Machine-learning estimates, not calculations

When the C_Ga-F_N complex in hexagonal GaN is calculated with estimated HSE06 (remark: shallow levels aren't counted), the transition level above valence band (+1/0) is 3.17 eV. When the nearest-neighbour configuration of As at a site normally held by O and Mg at a site normally held by Ti in anatase (TiO2) is calculated with ML-HSE06 (remark: shallow levels aren't counted), the transition level above valence band (-1/-3) is 2.81 eV. We ran estimated HSE06 on W on the Zr site paired with an extra, interstitial Mn atom in monoclinic ZrO2 (remark: shallow levels aren't counted) and found that its E(+3/+2) − E_VBM is 2.67 eV. We ran estimated HSE06 on the F_i-Na_i complex in monoclinic HfO2 (remark: shallow levels aren't counted) and found that its ε(+1/0) − E_V is 1.06 eV.